Learned estimates of DFT results for known or invented materials (not first-principles results):

## Hf4S5 (Cm)
ML-r²SCAN+rVV10 results
unscreened Drude plasma energy: 2.6 eV

## Bi4Pd3CaSr2 (P-4m2)
ML-r²SCAN+rVV10 results
unscreened Drude plasma energy: 3.2 eV

## Am2O2S (P-3m1)
ML-r2SCAN results
unscreened Drude plasma energy: 1.3 eV

## Mn3Fe (Cmcm)
ML-r2SCAN results
unscreened Drude plasma energy: 3.0 eV

## Rh3Pt6Mn2Sc4 (C2/m)
ML-r2SCAN results
unscreened Drude plasma energy: 2.9 eV

## BeAu2Pt2 (Cmc21)
ML-r2SCAN results
unscreened Drude plasma energy: 5.9 eV

## CuPt2Ta (P21/c)
ML-r2SCAN results
unscreened Drude plasma energy: 3.2 eV

## ScTaMo (Fmm2)
ML-r2SCAN results
unscreened Drude plasma energy: 4.2 eV

## Ge3Ru5 (P4/mmm)
ML-r2SCAN results
unscreened Drude plasma energy: 4.7 eV

## TiPt7 (Fm-3m)
ML-r2SCAN results
unscreened Drude plasma energy: 5.0 eV

## Zn5FePt (P4/mmm)
ML-r2SCAN results
unscreened Drude plasma energy: 4.2 eV

## Ru2ZrYSr2 (Imma)
ML-r2SCAN results
unscreened Drude plasma energy: 3.1 eV

## Sc3CRu2In3 (P-62m)
ML-r2SCAN results
unscreened Drude plasma energy: 3.4 eV

## Ga2RuSc2 (I4/mmm)
ML-r2SCAN results
unscreened Drude plasma energy: 3.9 eV

## Zn3InCa4 (Immm)
ML-r2SCAN results
unscreened Drude plasma energy: 5.2 eV

## NiB2 (P6/mmm)
ML-r2SCAN results
unscreened Drude plasma energy: 5.6 eV

## Sn4Nb2Sr2Ba (C2/m)
ML-r2SCAN results
unscreened Drude plasma energy: 1.9 eV

## Tl3Sn3PSe5 (I4/m)
ML-r2SCAN results
unscreened Drude plasma energy: 2.6 eV

## ordered BaIn0.2Al0.8 (P4/mmm)
ML-r2SCAN results
unscreened Drude plasma energy: 3.8 eV

## Mg2Zn3Ba3 (Pmmm)
ML-r2SCAN results
unscreened Drude plasma energy: 3.6 eV

## Fe3ZnB (Pmma)
ML-r2SCAN results
unscreened Drude plasma energy: 3.7 eV

## SrRhIr4 (Cmmm)
ML-r2SCAN results
unscreened Drude plasma energy: 4.9 eV

## AlRu2Er2 (C2/c)
ML-r2SCAN results
unscreened Drude plasma energy: 2.7 eV

## Rh9NiAl7Li (P4/mmm)
ML-r2SCAN results
unscreened Drude plasma energy: 3.6 eV